| Crystal | Theory | Remark | Electron Schottky barrier [eV] |
|---|---|---|---|
| ThP (100) (Fm-3m)/CaCN2 (01-12) (R-3m) | ML-r2SCAN+rVV10 with HSE06 band edges | this method failed a lab check | 1.45 |
| Al (111) (Fm-3m)/Y2MoO6 (110) (C2/c) | ML-r2SCAN+rVV10 with HSE06 band edges | this method failed a lab check | 0.37 |
| Pm-3m PrMg(100) on R-3m GeSb2Te4(0001) | ML-r2SCAN+rVV10 with HSE06 band edges | this method failed a lab check; 4f levels left out | 0.05 |
| Fm-3m Pb(111) on P-4m2 InGaAs2(100) [zincblende (110)] | ML-r2SCAN+rVV10 with HSE06 band edges | this method failed a lab check | 0.20 |
| TbHg (100) (Pm-3m)/CaSc2O4 (001) (Pnma) | ML-r2SCAN+rVV10 with HSE06 band edges | this method failed a lab check; 4f levels left out | 0.59 |
| PrMg (110) (Pm-3m)/YCuS2 (100) (Pnma) | ML-r2SCAN+rVV10 with HSE06 band edges | this method failed a lab check; 4f levels left out | 0.45 |
| Fm-3m TiC(100) on P41212 SiO2(001) | ML-r2SCAN+rVV10 with HSE06 band edges | this method failed a lab check | 3.92 |
| ZrTe2 (0001) (P-3m1)/LaYO3 (100) (Pnma) | ML-r2SCAN+rVV10 with HSE06 band edges | this method failed a lab check | 4.63 |
| NiSi (001) (Pnma)/BaSiO3 (001) (P2_12_12_1) | ML-r2SCAN+rVV10 with HSE06 band edges | this method failed a lab check | 1.38 |
| Sr3SnO (100) (Pm-3m)/TlInSe2 (211) (I4/mcm) | ML-r2SCAN+rVV10 with HSE06 band edges | this method failed a lab check | -0.12 |
| Ni2B (101) (I4/mcm)/InN (10-10) (P6_3mc) | ML-r2SCAN+rVV10 with HSE06 band edges | this method failed a lab check | -0.63 |
| V (110) (Im-3m)/Sr3P2O8 (0001) (R-3m) | ML-r2SCAN+rVV10 with HSE06 band edges | this method failed a lab check | 2.46 |
| V3Sb (100) (Pm-3n)/Ba2ZnBi2 (010) (Ibam) | ML-r2SCAN+rVV10 with HSE06 band edges | this method failed a lab check | 0.21 |
| Ra (100) (Im-3m)/NaCl (100) (Fm-3m) | ML-r2SCAN+rVV10 with HSE06 band edges | this method failed a lab check | 0.73 |
| NiAl (110) (Pm-3m)/CoAsS (010) (Pca2_1) | ML-r2SCAN+rVV10 with HSE06 band edges | this method failed a lab check | 0.73 |
| Cu3Au (111) (Pm-3m)/Y3TaO7 (100) (C222_1) | ML-r2SCAN+rVV10 with HSE06 band edges | this method failed a lab check | 2.39 |